# Values estimated by a neural network for materials that may not exist

When cubic CsCl(110) covered by tetragonal SrWO$_{4}$(101) is calculated with ML-r²SCAN+rVV10 with HSE06 band edges, the valence offset (film less substrate) is -0.15 eV.
We ran ML-r²SCAN+rVV10 with HSE06 band edges on cubic BeSe(110) covered by monoclinic AlNbO$_{4}$(001), lattice match 2 and found that its valence offset (film less substrate) is -3.18 eV.
We ran ML-r²SCAN+rVV10 on amorphous Si48Te28Ta24 oxide (remark: a learned potential made the glass) and found that its Young's modulus is 63 GPa.
When KNi$_{2}$CoO$_{6}$ [Pnn2] is calculated with ML-r²SCAN+U and HSE06, the static permittivity is 9.0.
When cubic C(111) contacted by fcc Rh(110) is calculated with ML-r²SCAN+rVV10 with HSE06 band edges (remark: this method failed a lab check), the electron barrier is 4.30 eV.
When MnPd$_{3}$O$_{8}$ [P2/m] is calculated with ML-r²SCAN, the shear modulus is 72 GPa.
When Hf$_{3}$O$_{4}$Au [C2/m] is calculated with ML-GGA-PBEsol, the energy of formation is -2.74 eV/atom.
We ran ML-r²SCAN+rVV10 with HSE06 band edges on the Zn(0001)–fluorite-type CdF$_{2}$(111) interface and found that its electron barrier is 0.28 eV.